Estimates for ideal, clean interfaces

P63/mmc Ti3SiC2(0001) on P63/mcm Ti5Si3(10-10); ML-estimated r²SCAN+rVV10; separation work 4.4 J m-2